Approximate values from a learned model for real and hypothetical materials.

Calculations on BaPb₄Zr₅O₁₅ in P1 with ML-HSE06 hybrid DFT yield a predicted E_g of 4.10 eV.

With ML-HSE06 hybrid DFT, we obtain for SrY₂Si₃O₁₀ in P1̄ a high-frequency dielectric constant ε_∞ of 2.92.

Calculations on TaN(101̄0) (P6̄2m) on top of tetragonal CuGaS₂(101) with ML-r²SCAN+rVV10 (remark: this method failed a lab check) yield a W_sep of 2.31 J/m².

With ML-r²SCAN+rVV10, we obtain for tetragonal Ti₅Te₄(110) on top of tetragonal MgF₂(100) (remark: this method failed a lab check) a W_sep of 0.37 J/m².

Calculations on rubidium tungstate (112) in Pnma with ML-r²SCAN+rVV10 yield an E_surf of 0.39 J/m².

Calculations on Mg₂GeSiAs₄ in I4̄ with ML-r2SCAN meta-GGA (remark: without LO-TO splitting) yield a top zone-centre optical mode of 373 1/cm.

With ML-DFT (PBEsol), we obtain for Y2AsSi in P21/m a formation energy of -1.19 eV atom⁻¹.

Calculations on LiTb₄Ni in Cmc2₁ with ML-r2SCAN meta-GGA yield a formation energy of -0.10 eV atom⁻¹.

Calculations on Si₅₉Ti₄₁ glass (ρ = 2.189 g/cm³) with ML-r²SCAN+rVV10 (remark: a learned potential made the glass) yield a modulus of elasticity in tension of 137 GPa.

With ML-r²SCAN+rVV10 with HSE06 band edges, we obtain for Ga(010) on V₂O₅(001) an n-type SBH of 0.37 eV.

With ML-RPBE, we obtain for the (001) surface of Sc8N5 in P-4m2 a RPBE-calculated hydrogen adsorption energy ΔE_H* of -0.88 eV.

With ML-r²SCAN+rVV10 with HSE06 band edges, we obtain for NiAl(110) on Nb₂O₅(111) an n-type SBH of 0.39 eV.

Calculations on Im-3m Li(110) on P-1 In4Sn3O12(001) with ML-r²SCAN+rVV10 (remark: this method failed a lab check) yield a W_sep of 3.45 J/m².

Calculations on the (100) surface of AuPSe in Pnma with ML-r2SCAN meta-GGA yield a r²SCAN adsorption energy of HCOO of -0.35 eV.

Calculations on neutral Va_Ge in CaNiGe₂ in Cmcm (Ge-rich) with ML-r2SCAN meta-GGA yield a formation enthalpy of 1.48 eV.

Calculations on Ag₃ScSb₂Te₆ in P1 with ML-r²SCAN+rVV10 yield a m_e* of 0.36 mₑ.

With ML-HSE06 + SOC, we obtain for the Zn₀.₄₃₇₅Cd₀.₁₂₅Mg₀.₄₃₇₅S₀.₆₈₇₅Te₀.₃₁₂₅/AlAs₀.₃₇₅Sb₀.₆₂₅ heterojunction, (001) orientation, at the in-plane lattice constant of GaAs₀.₁₂₅Sb₀.₈₇₅ (remark: this method failed a lab check) a conduction band offset (AlAs₀.₃₇₅Sb₀.₆₂₅ relative to Zn₀.₄₃₇₅Cd₀.₁₂₅Mg₀.₄₃₇₅S₀.₆₈₇₅Te₀.₃₁₂₅) of 0.38 eV.

With ML-r2SCAN meta-GGA, we obtain for Cs2TiO3 in C2/c a high-frequency dielectric constant ε_∞ of 3.26.

Calculations on the β-In₀.₂₅Ga₁.₇₅O₃/β-AlIn₀.₂₅Ga₀.₇₅O₃ heterojunction, (010) orientation, at the in-plane lattice constant of β-Al₀.₇₅In₀.₅Ga₀.₇₅O₃ with an ML model of a dielectric-dependent hybrid + SOC (remark: this method failed a lab check) yield a valence band offset (β-In₀.₂₅Ga₁.₇₅O₃ relative to β-AlIn₀.₂₅Ga₀.₇₅O₃) of 0.04 eV.

With ML-r²SCAN+rVV10, we obtain for Cs₂DyScSe₄ in P3̄m1 a m_e* of 0.60 mₑ.

Calculations on Na₂SrCd₂ (110) in I4/mmm with ML-r2SCAN meta-GGA yield an E_vac − E_F of 2.81 eV.

With ML-r2SCAN meta-GGA, we obtain for a stack with a mixed oxide of actinium (50%) and aluminum (50%) between amorphous SiO₂ and amorphous HfO₂ (remark: a learned potential made the glass; this method failed a lab check; the HfO2 is largely crystalline) a threshold-voltage change (ΔV_TH) of -0.337 V.

Calculations on amorphous Al49Ti31Sr14Hf6 oxide with ML-r²SCAN+rVV10 (remark: a learned potential made the glass) yield a mass density of 4.03 g/cm³.

Calculations on the largely disordered La₃Nb–Al₂O₃ interface with ML-r2SCAN meta-GGA (remark: a learned potential made the glass) yield an unrelaxed W_sep of 3.78 J/m².